Crystal  Symmetry  Theory  Heat of formation [eV/atom]
Au₂BaF₁₂  #215  ML-DFT-r2SCAN  -1.70
ClDyO₃Se  #62  ML-DFT-r2SCAN  -2.25
Ba₆Ca₉Hf₄Mg₁₅Sr₆  #1  ML-DFT-r2SCAN  0.03
Y10Cr7Te14S7O4  C2/m  ML-DFT-r2SCAN  -1.72
Al₄Ca₄CuGa₂  #2  ML-DFT-r2SCAN  -0.39
Hf₂NiSi₃  #69  ML-DFT-r2SCAN  -0.73
ordered Al₀.₂₅In₀.₂₅Ga₀.₅Sb  #115  ML-DFT-r2SCAN  -0.21
Mg3Au2Ga  Immm  ML-DFT-r2SCAN  -0.44